# Surrogate-model predictions (not calculations)

NiAl(110) on top of HfSi(210); ML-r²SCAN+rVV10 (remark: this method failed a lab check); work of separation: 2.8 J/m^2
Ag(001) on top of TaSi$_2$(0001); ML-r²SCAN+rVV10 (remark: this method failed a lab check); work of separation: 2.3 J/m^2